Crystal & Symmetry & Case & Method & Remark & Result \\
\hline
zinc mercury lead selenide Zn$_{2}$Hg$_{2}$Pb$_{3}$Se$_{8}$ & Pnma & (001) surface plane, from the bulk band edges & ML-r²SCAN+rVV10 & - & E$_{vac}$ − E$_{VBM}$ 5.29 eV \\
amorphous Mg$_{30.9}$Ti$_{15.2}$O$_{38.8}$N$_{15.1}$ & - & - & ML-r²SCAN & a learned potential made the glass & ΔE$_{f}$ -2.34 eV atom⁻¹ \\
tantalum rhodium indium arsenide Ta$_{3}$Rh$_{4}$In$_{2}$As$_{3}$ & Cc & - & ML-r²SCAN & - & r2SCAN high-frequency relative permittivity 19.5 \\
amorphous Si57Co33B10 oxide & - & - & ML-r²SCAN+rVV10 & a learned potential made the glass & energy of formation -2.62 eV atom⁻¹ \\
amorphous Sb79Sc13La8 oxide & - & - & ML-r²SCAN & a learned potential made the glass & predicted gap with tail states 2.66 eV \\
amorphous Si-La-Ti-O (cation ratio Si:La:Ti = 69:28:3) & - & - & ML-HSE & a learned potential made the glass & predicted gap with tail states 5.43 eV \\
Sc$_{4}$AsP$_{2}$S & P$\bar{1}$ & - & ML-r²SCAN & - & ħω_p 3.98 eV \\
Ge/In$_{0.0625}$Al$_{0.125}$Ga$_{0.8125}$As interface, strained to InP (110) & - & - & ML-HSE06 with spin–orbit coupling & this method failed a lab check & valence-band edge of Ge above that of In$_{0.0625}$Al$_{0.125}$Ga$_{0.8125}$As 0.60 eV \\
AlAs$_{0.0625}$Sb$_{0.9375}$/AlP$_{0.0625}$Sb$_{0.9375}$ interface, strained to InAs (110) & - & - & ML-HSE06 with spin–orbit coupling & this method failed a lab check & valence-band edge of AlAs$_{0.0625}$Sb$_{0.9375}$ above that of AlP$_{0.0625}$Sb$_{0.9375}$ 0.01 eV \\
amorphous Al-Te-O (cation ratio Al:Te = 53:47) & - & - & ML-r²SCAN+rVV10 & a learned potential made the glass & energy of formation -2.11 eV atom⁻¹ \\
gallium aluminum arsenide GaAl$_{2}$As$_{3}$ & Cc & (22$\bar{1}$) surface plane & ML-r²SCAN+rVV10 & - & E$_{vac}$ − E$_{VBM}$ 5.49 eV \\
a-Y$_{0.8}$Si$_{0.2}$O$_{1.6}$ on 1L-WS$_{2}$ & - & - & ML-r²SCAN with hybrid band edges & a learned potential made the glass; this method failed a lab check & conduction-band edge of Y$_{0.8}$Si$_{0.2}$O$_{1.6}$ above that of WS$_{2}$ 3.10 eV \\
barium gallium oxide Ba$_{5}$Ga$_{6}$O$_{14}$ & Cmc2$_{1}$ & - & ML-r²SCAN & - & modulus of rigidity 33.1 GPa \\
scandium gallium arsenide Sc$_{2}$GaAs & Cmcm & - & ML-r²SCAN & - & E$_{form}$ -1.13 eV atom⁻¹ \\
β-Al0.5Ga1.5O3/β-Al0.75In0.25GaO3 on β-In0.25Ga1.75O3(−201) & - & - & an ML model of a dielectric-dependent hybrid with spin–orbit coupling & this method failed a lab check & conduction-band edge of β-Al$_{0.75}$In$_{0.25}$GaO$_{3}$ above that of β-Al$_{0.5}$Ga$_{1.5}$O$_{3}$ 0.23 eV \\
Pb(001) on LaGaO$_{3}$(010) & - & - & ML-r²SCAN+rVV10 with HSE06 band edges & - & φ$_{Bn}$ 2.51 eV \\